Machine-learning estimates, not calculations

crystal  method  remark  W$_{sep}$ [J/m^2]
A15 Cr$_3$Si (100)/cubic TiRu (110)  estimated r2SCAN+rVV10  -  4.67
monoclinic Pt$_3$Si (11$\bar{1}$)/CsCl-type SmRh (110)  estimated r2SCAN+rVV10  -  3.3
I41md NbAs(001) on Cmc21 WP2(021)  estimated r2SCAN+rVV10  -  3.73
Pnma CuSbS2(001) on Pm-3m BaZrO3(100)  estimated r2SCAN+rVV10  -  0.7
tetragonal W$_2$B (001)/rock-salt TbN (100)  estimated r2SCAN+rVV10  this method failed a lab check: work of separation  3.25
P21212 Pd7Se4(010) on Fm-3m PbF2(110)  estimated r2SCAN+rVV10  this method failed a lab check: work of separation  0.61
tetragonal Fe$_2$B (211)/A15 Nb$_3$Au (100)  estimated r2SCAN+rVV10  -  4.05
cubic KTaO$_3$ (100)/rocksaline MgMoN$_2$ (10$\bar{1}$2)  estimated r2SCAN+rVV10  -  0.79
tetragonal TiH$_2$ (101)/tetragonal MoSi$_2$ (001)  estimated r2SCAN+rVV10  -  2.43
cubic GaAs (110)/4H-CdBr$_2$ (0001) [4H polytype]  estimated r2SCAN+rVV10  -  0.16
Fd-3m LuRh2(110) on F-43m ZnTe(110)  estimated r2SCAN+rVV10  this method failed a lab check: work of separation  1.9
Pm-3m YbHg(110) on P63/mcm Ti5Si3(10-10)  estimated r2SCAN+rVV10  -  2.59
Pm-3m HoHg(100) on Fd-3m ScNi2(100)  estimated r2SCAN+rVV10  -  3.22
trigonal La$_2$O$_2$Se (0001)/cubic C (110)  estimated r2SCAN+rVV10  -  1.61
C49 ZrSi$_2$ (010)/orthorhombic KNbO$_3$ (100)  estimated r2SCAN+rVV10  this method failed a lab check: work of separation  0.7
Pnma Pt2Ge3(001) on Pm-3m LaMg(110)  estimated r2SCAN+rVV10  -  2.68
trigonal La$_2$O$_3$ (0001)/PbFCl-type LaSF (001)  estimated r2SCAN+rVV10  -  0.81
cubic ZrIr$_3$ (111)/L12 ThRh$_3$ (100)  estimated r2SCAN+rVV10  -  4.5
Fm-3m K2Te(110) on F-43m CdS(110)  estimated r2SCAN+rVV10  -  0.61
fluorite-type NiSi$_2$ (111)/cubic LiZn (111)  estimated r2SCAN+rVV10  -  1.7
bcc V (110)/β-TeO$_3$ (01$\bar{1}$2)  estimated r2SCAN+rVV10  this method failed a lab check: work of separation  8.98
orthorhombic YSi (001)/cubic RuAl (110)  estimated r2SCAN+rVV10  -  3.03
tetragonal TaO$_2$ (110)/L12 ThRh$_3$ (111)  estimated r2SCAN+rVV10  -  2.22
tetragonal YSi$_2$ (101)/L12 ScRh$_3$ (100)  estimated r2SCAN+rVV10  -  5.12
tetragonal Ti$_5$Te$_4$ (110)/M'-GdTaO$_4$ (11$\bar{1}$)  estimated r2SCAN+rVV10  this method failed a lab check: work of separation  0.49
hexagonal La (0001)/A-type Nd$_2$O$_3$ (0001)  estimated r2SCAN+rVV10  this method failed a lab check: work of separation  1.52
orthorhombic MoO$_3$ (100)/tetragonal InGaSb$_2$ (100) [zincblende (110)]  estimated r2SCAN+rVV10  -  0.38
cubic Ir (111)/rhombohedral MgAl$_2$Se$_4$ (0001)  estimated r2SCAN+rVV10  this method failed a lab check: work of separation  0.95
trigonal Li$_2$ZrF$_6$ (10$\bar{1}$0)/orthorhombic Cs$_2$P$_3$ (001)  estimated r2SCAN+rVV10  -  0.21
cubic ZrIr$_3$ (111)/orthorhombic PbBr$_2$ (001)  estimated r2SCAN+rVV10  this method failed a lab check: work of separation  1.3
hexagonal GaS (0001)/cubic Ge (111)  estimated r2SCAN+rVV10  -  0.34
hexagonal Al$_5$C$_3$N (0001)/cubic CaS (100)  estimated r2SCAN+rVV10  -  0.58